We used a machine-learned model to estimate what the named method would give for every value below; these are not calculations or measurements. Some random noise has been added.

For the Te2BiV cluster in α-Ge, the cluster binding energy (isolated neutral vacancy and dopants minus the neutral cluster) at the surrogate DFT-HSE06 level of theory is 6.3 eV.
For a system consisting of interstitial Pd adjacent to substitutional Sn on the Si site in zinc-blende Si₀.₅Ge₀.₅ (F-43m, No. 216, alloy in an ordered configuration), the surrogate DFT-HSE06 Eb for neutral defects (isolated defects minus complex) is 0.38 eV.
Entry for the Se_{O}–Cl_{i} pair in α-quartz GeO2 (P3_121): surrogate DFT-HSE06 binding energy (positive if they attract) (between neutral defects) = about 0.9 eV.
When the (Pd_Si–Ga_Si) defect complex in zincblende SiGe (F-43m, no. 216, compositionally ordered alloy) is treated with surrogate DFT-HSE06, the complex binding energy for neutral pair from neutral constituents (positive means attraction) is about 0.5 eV.
In this work, the total binding energy (energy released on assembling the neutral cluster from isolated neutral defects) for the Se2S2V cluster in diamond cubic Si (Fd-3m) at the surrogate DFT-HSE06 level is about 11.00 eV.
According to surrogate DFT-HSE06, the trapping energy (energy released when the neutral cluster binds one more neutral interstitial) for the dopant-decorated vacancy Zn2V in Ge after capturing one Cu atom in an interstitial position equals 2.69 eV.
We consider Sn on Si's site next to interstitial Ta in diamond cubic Si (Fd-3m), for which the surrogate DFT-HSE06 complex binding energy (positive means attraction) for neutral pair from neutral constituents is about 0.2 eV.
We report the surrogate DFT-HSE06 binding energy of the complex for neutral pair from neutral constituents (positive = bound) for a defect pair of a Se-on-Ge substitution and an interstitial Mn atom in zinc-blende SiGe (No. 216, modeled as an ordered alloy) as 0.8 eV.
With the surrogate DFT-r2SCAN functional, the best-site segregation energy (interface minus semiconductor interior) for an extra B atom between lattice sites in the interfacial region of AuSn/Si (110) (remark: an idealized interface) works out to -2.2 eV.
The entry for Zr_Ga-V_Zn in InGaZnO4 (P2/m, monoclinic, an ordered alloy) records the surrogate DFT-HSE06 Eb (neutral defects, > 0 is attractive) as about 2.6 eV.
Result for an added Ni atom on top of the layer and In on the Te sublattice side by side in 1L MoTe2, surrogate DFT-HSE06 level, pair stabilization energy (energy saved by combining two neutral defects into a neutral complex): about 1.30 eV.
The short answer is that the surrogate DFT-HSE06 association energy (positive = bound) for neutral pair from neutral constituents for Sc on Si's site next to interstitial Co in diamond cubic Si (Fd-3m) is about 1.5 eV.
